Surrogate-model predictions

Task: estimate the ML-r2SCAN+rVV10 result for a Cu3Al(100) [Pmmn]/YAg(110) [Pm-3m] junction.
Answer: ideal work of separation 2.64 J/m2